Fe₄P₃ (space group C2/c, no. 15), neutral V_{P}, under phosphorus-rich conditions | ML-r2SCAN | defect formation enthalpy ΔHf 2.4 eV